Estimates, from a fitted model

Columns: ML-estimated lattice thermal conductivity [W/m·K]; ML-estimated θ_D [K]
Eu3In2As4 [Pnnm], 1.5 220
Ge2Ir3S2, 6.7 310
ErCoSb, 3.5 270
TiOS, 4.4 440
Li3HfSb2, 3.3 280
Na3GaAs2 [P21/c], 1.0 250
Sn2TeO, 1.5 180
YbCd2Si2, 3.1 260
CdSiSb2, 4.3 220
K2As2Se, 0.70 190
GeBiTe3 [R-3], 0.75 160
Sb2SCl, 0.9 180
GeTe0.9S0.1 [Fm-3m], 1.5 230
ZrZnBi, 3.4 250
Ge0.95Ti0.05Te, 1.5 220
CoPdSb6 [Im-3], 2.3 240
BiSe0.08Te0.92I, 0.79 130
TlNi2O2, 4.8 230
Sr3Li2SiMoO5, 2.8 420
Ta0.085Nb0.765CoSb, 3.6 360
OsGe0.24Sb2Te0.76, 1.6 230
LuAsTe, 2.9 250
TeNiIn5, 1.3 190
SbS, 1.0 200